Approximate values: calculated results with some random noise added.

The approximate DFT-HSE06 data give the binding energy of the complex for n-type limit, E<sub>F</sub> = E<sub>c</sub> (positive = bound) for the aluminum-scandium pair (Al<sub>Mg</sub>–Sc<sub>Mg</sub>) in MgO (#225) as 0.7 eV.
The approximate DFT-r2SCAN data give the binding energy of the complex for H<sub>i</sub><sup>+</sup> + H<sub>i</sub><sup>+</sup> ⇌ (H<sub>i</sub>-H<sub>i</sub>)<sup>2+</sup> (positive = bound) for the hydrogen-hydrogen pair (H<sub>i</sub>–H<sub>i</sub>) in rutile GeO<sub>2</sub> as -0.2 eV.
In approximate PBE0, the binding energy of the complex for Cl<sub>O</sub><sup>+</sup> + Ga<sub>Al</sub><sup>2-</sup> ⇌ (Cl<sub>O</sub>-Ga<sub>Al</sub>)<sup>-</sup> (positive = bound) associated with Cl on O's site next to Ga on Al's site in α-Al2O3 (R-3c) (remark: some electrons of Ga_Al(-2) may be the host's own) is 1.99 eV.
Evaluating the binding energy of the complex for Hf<sub>In</sub><sup>+</sup> + Li<sub>Zn</sub><sup>-</sup> ⇌ (Hf<sub>In</sub>-Li<sub>Zn</sub>)<sup>0</sup> (positive = bound) for Hf on In's site next to Li on Zn's site in InGaZnO4 (P2/m, an ordered alloy) with approximate DFT-HSE06 gives 0.4 eV.
The entry for C on Ga's site next to Ca on Ga's site in wurtzite GaN (P63mc) records the approximate DFT-HSE06 binding energy of the complex for E<sub>F</sub> = E<sub>v</sub> + E<sub>g</sub>/2 (positive = bound) as 1.62 eV.
